Surrogate-model predictions.

ML-DFT-r2SCAN run on ordered Sr0.75Ca0.25HfSe3 in No. 139 finished: mean linear thermal expansion at 300 K = 12.1 ppm/K
ML-DFT-r2SCAN run on ReK3O5(010) surface in No. 14 finished: ionization potential = 4.24 eV
ML-r2SCAN+rVV10 run on ordered KTe0.75S0.25 in No. 10 finished: bulk modulus = 18.1 GPa
ML-DFT-r2SCAN run on La5Si3(101) surface in No. 140 finished: work function = 2.69 eV
ML-DFT-r2SCAN run on SnHgCu2Se4 in No. 121 (remark: without LO-TO splitting) finished: top optical phonon = 224 cm⁻¹
ML-r2SCAN+rVV10 run on amorphous In45Al22Zn20Ga13 oxide (remark: a learned potential made the glass) finished: formation energy = -2.09 eV/atom
ML-DFT-r2SCAN run on AuCuRhLa2(101) surface in No. 11 finished: adsorption energy of CO by r2SCAN = -2.01 eV
ML-r2SCAN+rVV10 with HSE06 band edges run on Ag (001)/CaWO4 (001) stack finished: electron barrier = 0.98 eV
ML-r2SCAN+rVV10 run on HfSe2 in R-3m, (0001) surface finished: ionization potential = 5.93 eV
ML-DFT-r2SCAN run on Na9Ir4Y11 in No. 65, neutral missing Y atom, Y-rich finished: defect formation energy = 1.37 eV
ML-DFT-PBEsol run on TiCuLaTe(101) surface in No. 129 finished: work function = 3.33 eV
ML-DFT-r2SCAN run on BaFe3AsO7 in R-3m finished: bulk modulus = 78 GPa